A fitted model's guesses for materials that may not exist (not simulated directly):

ML-r²SCAN predicts that a-BiAgSe (atomic ratio Bi:Ag:Se = 21:8:71) (remark: a learned potential made the glass) has a zero-frequency dielectric constant of 22.7.
ML-r²SCAN predicts that monoclinic Ca15Co3Sb2Pd6 in Cm has a modulus of elasticity in shear of 18.6 GPa.
ML-PBEsol predicts that triclinic Cr6Ga5Si3Ge3 in P-1 has a predicted band gap E_g of 0.00 eV.
ML-HSE06+SOC gives the interface of In0.0625Al0.9375As0.5625P0.4375 with AlP0.5625As0.4375, pseudomorphic on GaAs(110) (remark: this method failed a lab check) a conduction band offset ΔE_c (positive if lower in In0.0625Al0.9375As0.5625P0.4375) of -0.09 eV.
ML-r²SCAN with HSE06 band edges predicts that S on Sc's site in ZnSc2S4 in Fd-3m (remark: further charges may be stable) has a (0/+) CTL above the VBM of 0.98 eV.
ML-HSE06 gives monoclinic KScBr2Cl2 in C2/c a predicted band gap E_g of 4.47 eV.
ML-r²SCAN gives ZnTe(110) covered by YIr an interface energy per unit area of -0.29 J/m².
ML-r²SCAN predicts that a dilute Sc solute in Mo in Im-3m has a ΔH_sol (elemental solute reference) of -0.13 eV.
ML-r²SCAN predicts that the (105) surface of Y5Pt4 in I4/mmm has a WF of 3.16 eV.
ML-HSE06 gives I_Se in tetragonal ordered ZnSe0.5S0.5 in P-4m2 (remark: further charges may be stable) a (-/0) CTL above the VBM of 2.91 eV.
ML-r²SCAN predicts that monoclinic Na15CuTi8H16F64 in C2 has a ΔE_f of -2.87 eV atom⁻¹.
ML-HSE06 predicts that triclinic ordered CsK0.5Na0.5ZnH4 in P-1 has a predicted band gap E_g of 4.81 eV.